A fitted model's guesses for real and hypothetical materials

ML-r2SCAN+rVV10 with HSE06 band edges run on Nb (100)/1L-Sb2Te3 contact (remark: this method failed a lab check) finished: electron barrier = -0.05 eV
ML-r2SCAN+rVV10 run on amorphous Al0.51Ta0.34Ba0.15O1.77 (remark: a learned potential made the glass) finished: formation energy = -3.18 eV/atom
ML-r2SCAN+rVV10 with HSE06 band edges run on P4/mmm CoPt(100) on Cccm SrGa2Te4(010) (remark: this method failed a lab check) finished: electron barrier = -0.10 eV
ML-r2SCAN+rVV10 with HSE06 band edges run on Hf (10-11) deposited on PbS (100) (remark: this method failed a lab check) finished: electron barrier = 0.12 eV
ML-r2SCAN+rVV10 run on Mg (10-10)/1L-PdSe2 contact finished: unrelaxed work of separation = 2.61 J/m²
ML-r2SCAN+rVV10 run on ClGeF6 (P-1, #2) (remark: without LO-TO splitting) finished: highest zone-center phonon frequency = 758 cm⁻¹
ML-r2SCAN meta-GGA run on LaMg4Cu5 (P4/mmm, #123) finished: formation energy = -0.06 eV per atom
ML-r2SCAN meta-GGA run on W3Tc/a-HfO2 (remark: a learned potential made the glass; this method failed a lab check) finished: effective work function = 3.91 eV
ML-r2SCAN meta-GGA run on Ba2SrFeN3 (C2/m, #12) finished: hole mass = 2.69 m_e
ML-r2SCAN+rVV10 run on Th2As3S (P3_1, #144) finished: formation energy = -1.53 eV per atom
ML-r2SCAN meta-GGA run on Mg2ZrSbO6 (R3) finished: formation energy = -2.65 eV per atom
ML-HSE06 hybrid DFT run on MgCdSi2P4 (I-4, #82), iron substituting for magnesium (remark: further charges may be stable) finished: transition level above valence band (+1/0) = 0.28 eV
ML-r2SCAN meta-GGA run on Ac15Ni16Os (Fm-3m, #225) finished: shear modulus = 19.9 GPa
ML-r2SCAN meta-GGA run on Ca4Zr3TiO12 (P-1, #2) finished: mean electron effective mass = 1.38 electron masses
ML-HSE06 hybrid DFT run on TlNbO4 (C2/c, #15) finished: formation energy = -1.83 eV per atom
ML-r2SCAN+rVV10 run on KInCr2O8 (P1, #1) finished: hole mass = 6.3 m_e
ML-HSE06 + spin-orbit coupling run on AlAs0.1875Sb0.8125/In0.875Al0.125Sb on AlSb(110) (remark: this method failed a lab check) finished: electron barrier from the first layer into the second = -0.38 eV
ML-r2SCAN meta-GGA run on Pd in the Mo matrix (T = 800 K) finished: free energy of segregation to grain boundaries = -1.14 eV
ML-r2SCAN+rVV10 run on amorphous Ta45Ba33La22 oxide (remark: a learned potential made the glass) finished: density = 6.69 g/cm³
ML-r2SCAN meta-GGA run on Mo3O (031) (Imma, #74) finished: work function = 4.24 eV
ML-r2SCAN meta-GGA run on CsRbCdPb (P2_1/m, #11) finished: bulk modulus = 10.8 GPa
ML-r2SCAN meta-GGA run on Pt2Si deposited on AlGaSb2 (001) finished: interface energy = 0.22 J/m²
ML-r2SCAN meta-GGA run on amorphous Co0.76Fe0.19P0.05 (remark: a learned potential made the glass; the modulus is about 15% above a fully relaxed glass's) finished: Young's modulus = 157 GPa
ML-HSEsol run on KLi3TiS4 (P-1, #2) finished: predicted band gap = 3.45 eV